{"formula": "Cu4TiSe4", "sg": "P-43m", "case": "neutral Ti vacancy, Ti-rich", "xc": "ML-r2SCAN+rVV10", "defect formation energy [eV]": 4.76}
{"formula": "YHf4Mo9N10", "sg": "C2/m", "case": "Vac_N⁰, at the N-rich extreme", "xc": "ML-r²SCAN", "defect formation energy [eV]": 1.67}
{"formula": "Rh2NbIn", "sg": "Fm-3m", "case": "Vac_Nb⁰, at the Nb-rich extreme", "xc": "ML-r2SCAN+rVV10", "defect formation energy [eV]": 0.89}
{"formula": "Pd2HfGa", "sg": "P6_3/mmc", "case": "Vac_Hf⁰, at the Hf-rich extreme", "xc": "ML-r²SCAN", "defect formation energy [eV]": 3.56}
{"formula": "ScGeO3", "sg": "P-31m", "case": "Vac_O⁰, at the O-rich extreme", "xc": "ML-r2SCAN+U", "defect formation energy [eV]": 4.54}
{"formula": "YTaC2", "sg": "Pnma", "case": "neutral C vacancy, C-rich", "xc": "ML-r²SCAN", "defect formation energy [eV]": 0.85}
{"formula": "Ta4TiC3", "sg": "P6_3/mmc", "case": "Vac_C⁰, at the C-rich extreme", "xc": "ML-r²SCAN", "defect formation energy [eV]": 1.93}
{"formula": "Y3AgSnS7", "sg": "P6_3", "case": "Vac_S⁰, at the S-rich extreme", "xc": "ML-r2SCAN+rVV10", "defect formation energy [eV]": 1.53}
{"formula": "La3RhZr5", "sg": "P-62m", "case": "Vac_La⁰, at the La-rich extreme", "xc": "ML-r²SCAN", "defect formation energy [eV]": 1.98}
{"formula": "Li6Ca8ZnMo12O48", "sg": "P1", "case": "Vac_O⁰, at the O-rich extreme", "xc": "ML-r²SCAN", "defect formation energy [eV]": 3.73}
{"formula": "Mn2RhAuN", "sg": "P4/mmm", "case": "Vac_Au⁰, at the Au-rich extreme", "xc": "ML-r²SCAN", "defect formation energy [eV]": 1.61}
{"formula": "Fe4Pt3O12", "sg": "P6_3/mmc", "case": "Vac_O⁰, at the O-rich extreme", "xc": "ML-r2SCAN+U", "defect formation energy [eV]": 2.34}
{"formula": "Hf2ON2", "sg": "P1", "case": "Vac_N⁰, at the N-rich extreme", "xc": "ML-r²SCAN", "defect formation energy [eV]": 4.36}
{"formula": "Sr4IrPd", "sg": "C2/c", "case": "Vac_Sr⁰, at the Sr-rich extreme", "xc": "ML-r²SCAN", "defect formation energy [eV]": 1.58}
{"formula": "KAsS2", "sg": "R-3", "case": "Vac_S⁰, at the S-rich extreme", "xc": "ML-r²SCAN", "defect formation energy [eV]": 1.32}
{"formula": "ZrMoGa3", "sg": "C2/c", "case": "Vac_Ga⁰, at the Ga-rich extreme", "xc": "ML-r²SCAN", "defect formation energy [eV]": 1.65}